Estimates for ideal, clean interfaces

ML-r2SCAN+rVV10 run on I4/mcm Fe2B(211) on P63/mmc Tc(0001) finished: work of separation = 5.05 J/m^2
ML-r2SCAN+rVV10 run on Im-3m Li(100) on P42/mnm MgF2(101) (remark: this method failed a lab check: work of separation) finished: work of separation = 0.78 J/m^2
ML-r2SCAN+rVV10 run on Pm-3m ZrIr3(100) on Cmcm BaPd(111) finished: work of separation = 2.85 J/m^2
ML-r2SCAN+rVV10 run on interface between Au(111) and BaF2(111) (fluorite type) (remark: this method failed a lab check: a work of adhesion's change between two substrates) finished: work of separation = 0.46 J/m^2